According to ML-r2SCAN meta-GGA, NaY5S8 (space group I-4) has a hole effective mass mh* in the (001) plane of 0.85 m_e.
According to ML-r2SCAN meta-GGA, orthorhombic Ra2TaO5 (space group Pnma) has a predicted aV (lowest direct gap) of 0.23 eV.
According to ML-r2SCAN meta-GGA, orthorhombic Mn5CoRe6Ni6Ir (space group Amm2) has a volumetric mass density of 13.9 g cm⁻³.
According to ML-r²SCAN+U, triclinic Mg3Ti2Cr6Ni6Ir3O28 (space group P-1) has a largest gap in the vibrational density of states (VDOS) of 6 cm^-1.